1. Cr$_2$Sn$_3$ (C2/m, no. 12): ML-r²SCAN+rVV10 absorption cross section per particle volume (C$_{abs}$/V) for a small sphere immersed in water, 400 to 700 nm 11.3 μm²/μm³